Values estimated by a neural network for known or invented materials (not first-principles results):

[ML-DFT-r2SCAN] GaScK2Br6 (space group #148): electronic permittivity = 3.6
[ML-DFT-r2SCAN] AgLa5S4 (space group #87): shear modulus = 36 GPa
[ML-r2SCAN+rVV10] AsAg(OH)4 (space group I222): bulk modulus = 39 GPa
[ML-r2SCAN+rVV10 with HSE06 band edges] InPO4(010) with a Te2O5(001) overlayer: valence offset (film less substrate) = 0.2 eV
[ML-DFT-HSE06] amorphous Sb26Te49S25 (remark: a learned potential made the glass): estimated gap without tail states = 1.3 eV
[ML-DFT-r2SCAN] VCoSi/Si(110) interface: interface energy = 1.5 J/m²
[ML-DFT-r2SCAN] Sc10MoOs6Ru6W (space group Imm2): shear modulus = 88 GPa
[ML-DFT-r2SCAN] Hf3SiO8 (space group #121), neutral O-site vacancy, O-rich chemical potentials: formation energy = 6.3 eV
[ML-r2SCAN+U] WV4Ta2Ti3O20 (space group #8): bulk modulus = 187 GPa
[ML-r2SCAN+rVV10] RuO2(110)/single-layer α-In2Se3 (tetrahedral In down) contact: unrelaxed work of separation = 0.4 J/m²
[ML-DFT-r2SCAN] carbon in aluminum at 650 K: free energy of segregation to grain boundaries = -0.5 eV
[ML-DFT-r2SCAN] Ir (iridium) (space group #225), Ru at infinite dilution: heat of solution from its element = -0.2 eV
[ML-r2SCAN+rVV10] Sn(101)/single-layer ZrS2 contact: unrelaxed work of separation = 0.5 J/m²
[ML-DFT-HSE06] CuLaBaS3(130) (space group #63), from the bulk band edges: ionization energy = 4.6 eV
[ML-r2SCAN+rVV10] Mg2Sr2As3 (space group #12): shear modulus = 35 GPa
[ML-r2SCAN on a learned potential's paths] Al2CoFe (space group #51), diffusion of interstitial Co, path: the easiest: migration barrier = 0.7 eV
[ML-DFT-r2SCAN] PdBi2 on Ge(110): interface energy = 0.6 J/m²
[ML-r2SCAN+rVV10] bilayer InTe (remark: this method failed a lab check): work of separation = 0.23 J/m²
[ML-DFT-r2SCAN] MnPdZr4 (space group I4/mcm): plasma frequency = 2.4 eV
[ML-DFT-HSE06] UNaICl4 (space group #12): estimated band gap = 3.0 eV
[an ML model of a dielectric-dependent hybrid with spin–orbit coupling] β-AlIn0.5Ga0.5O3/β-AlIn0.25Ga0.75O3, pseudomorphic on β-AlGaO3(001) (remark: this method failed a lab check): electron barrier from the first layer into the second = 0.5 eV
[ML-r2SCAN+rVV10] C:H glass (72 at.% C and 28 at.% H, 2.343 g/cc) (remark: a learned potential made the glass): formation energy = 0.3 eV/atom
[ML-DFT-r2SCAN] Sc6GeS3 (space group #31): formation energy = -1.5 eV/atom
[ML-DFT-r2SCAN] ZrHfN2IBr(11-1) (space group #11): surface energy = 0.4 J/m2